Estimated by a model fitted to DFT

Compound; Case; Theory; Remark; -2/-4 level, VBM-referenced [eV]
m-HfO2; nearest-neighbour configuration of one O atom in an interstitial position and the Hf vacancy; ML-HSE06; shallow levels aren't counted; 2.47